compound; space group; case; method; antisite pair formation energy (nearby sites) [eV]
Nb2CS; No. 194; single S ↔ Nb site swap, charge: 0; ML-DFT-r2SCAN; 6.76